Ag3Bi7Se12 (C2/m) / ML-r²SCAN shifted to the HSE06 gap + spin-orbit coupling / direct absorption onset at α = 10 μm⁻¹ 1.18 eV
Ca3HfAl2Sn2O12 (P-3c1) / ML-r²SCAN shifted to the HSE06 gap / direct absorption onset at α = 10 μm⁻¹ 6.31 eV
Li2CeMoF8 (P-1) / ML-r²SCAN+U shifted to the HSE06 gap / direct absorption onset at α = 10 μm⁻¹ 8.27 eV
SrCaGa4O8 (C2/c) / ML-r²SCAN shifted to the HSE06 gap / direct absorption onset at α = 10 μm⁻¹ 5.57 eV